ML estimates (not simulated directly)

With ML-r2SCAN, we obtain for a neutral N vacancy in tetragonal Ba1 Ca1 N5 W2 [I4mm] (N-rich) a defect formation energy of 2.06 eV.

With ML-r2SCANh, we obtain for a neutral O vacancy in LaBaB3O7 [Cmme] (O-rich) a defect formation energy of 6.57 eV.

With ML-r2SCAN, we obtain for a neutral Fe vacancy in monoclinic Cu2 Fe1 Pd6 [Pc] (Fe-rich) a defect formation energy of 1.74 eV.

With ML-r2SCAN, we obtain for a neutral Al vacancy in orthorhombic Al1 Ca1 Pd1 [Pnma] (Al-rich) a defect formation energy of 1.66 eV.

With ML-r2SCAN, we obtain for a neutral Fe vacancy in orthorhombic Fe2 La1 N1 Si1 [Cmcm] (Fe-rich) a defect formation energy of 1.14 eV.

With ML-r2SCAN, we obtain for a neutral Ti vacancy in TiMn2Au5 [I4/mmm] (Ti-rich) a defect formation energy of 1.68 eV.

With ML-r2SCAN, we obtain for a neutral Mg vacancy in orthorhombic In1 Ir3 Li1 Mg1 [Amm2] (Mg-rich) a defect formation energy of 2.81 eV.

Calculations on a neutral Fe vacancy in trigonal Fe10 Ga3 Sn3 [P312] (Fe-rich) with ML-r2SCAN yield a defect formation energy of 0.40 eV.

Calculations on a neutral Ca vacancy in CaB2P2 [P4/mbm] (Ca-rich) with ML-r2SCAN yield a defect formation energy of 2.78 eV.

With ML-r2SCAN+rVV10, we obtain for a neutral N vacancy in tetragonal La1 N2 Ni1 [P4/nmm] (N-rich) a defect formation energy of 0.02 eV.

Calculations on a neutral N vacancy in CaInN [Pccm] (N-rich) with ML-r2SCAN+rVV10 yield a defect formation energy of 0.80 eV.

With ML-r2SCAN, we obtain for a neutral Mg vacancy in tetragonal Mg5 O6 V1 [P4/mmm] (Mg-rich) a defect formation energy of 2.43 eV.

With ML-r2SCAN, we obtain for a neutral O vacancy in tetragonal strontium tungsten oxide [I41/a] (O-rich) a defect formation energy of 5.66 eV.

Calculations on a neutral Te vacancy in monoclinic Te5 Zr2 [P21/m] (Te-rich) with ML-r2SCAN yield a defect formation energy of 1.03 eV.

Calculations on a neutral Si vacancy in A15 trichromium silicide (Si-rich) with ML-r2SCAN yield a defect formation energy of 4.06 eV.

Calculations on a neutral Fe vacancy in monoclinic Fe1 Se8 Zr4 [C2/m] (Fe-rich) with ML-r2SCAN+rVV10 yield a defect formation energy of -0.10 eV.

With ML-r2SCAN, we obtain for a neutral O vacancy in KPd7Ir4Ta4O24 [P1] (O-rich) a defect formation energy of 2.87 eV.

With ML-r2SCAN+rVV10, we obtain for a neutral Se vacancy in monoclinic Ge2 Pa1 Rb3 Se6 [C2/m] (Se-rich) a defect formation energy of 3.06 eV.

With ML-r2SCAN, we obtain for a neutral O vacancy in orthorhombic arsenic dioxide [Pnma] (O-rich) a defect formation energy of 1.78 eV.

Calculations on a neutral O vacancy in cubic Ba7 Bi4 K1 O24 Sc4 [P-43m] (O-rich) with ML-r2SCAN yield a defect formation energy of 0.03 eV.

Calculations on a neutral Te vacancy in Zn2TeO [I-42m] (Te-rich) with ML-r2SCAN yield a defect formation energy of 2.38 eV.

Calculations on a neutral O vacancy in LuCu3Ti4O12 [Im-3] (O-rich) with ML-r2SCAN+U yield a defect formation energy of 4.09 eV.

Calculations on a neutral Ni vacancy in trigonal Ca1 Ga10 Lu4 Ni2 Si6 [P-3m1] (Ni-rich) with ML-r2SCAN yield a defect formation energy of 1.91 eV.

Calculations on a neutral Co vacancy in TaCo [P-6m2] (Co-rich) with ML-r2SCAN yield a defect formation energy of 2.01 eV.